Task: estimate the ML-r2SCAN+rVV10 result for orthorhombic NiGe(101)/hexagonal MoSe₂(0001).
Answer: d_min (film–substrate) 2.49 Å

Task: estimate the ML-r2SCAN+rVV10 result for cubic TaC(100)/cubic VN(100), fit 2.
Answer: d_min (film–substrate) 2.17 Å

Q: What does ML-r2SCAN+rVV10 give for hexagonal AlN(101̄0)/ζ-Fe2N-type W₂C(101)?
A: The d_min (film–substrate) is 2.00 Å.

Task: estimate the ML-r2SCAN+rVV10 result for rhombohedral RbErO₂(0001)/tetragonal Ca₄Sb₂O(001), fit 2.
Answer: d_min (film–substrate) 3.79 Å

Q: What does ML-r2SCAN+rVV10 give for tetragonal LuPO₄(110)/cubic Mg₂Si(111), fit 3?
A: The d_min (film–substrate) is 2.05 Å.

Q: What does ML-r2SCAN+rVV10 give for tetragonal Ba₂HfS₄(001)/cubic MgTe₂(110)?
A: The d_min (film–substrate) is 2.49 Å.

Task: estimate the ML-r2SCAN+rVV10 result for pyrite CuS₂(100)/cubic CoSi₂(110).
Answer: d_min (film–substrate) 2.15 Å

Q: What does ML-r2SCAN+rVV10 give for rhombohedral Bi₂Te₂Se(0001)/monoclinic HfSe₃(001)?
A: The d_min (film–substrate) is 3.73 Å.